# Properties predicted by machine learning for possibly hypothetical materials (not calculations)

We ran ML-DFT (r2SCAN) on LaMoPdGa2 (P4/nmm, No. 129) and found that its reflectance at 650 nm is 58.6 %.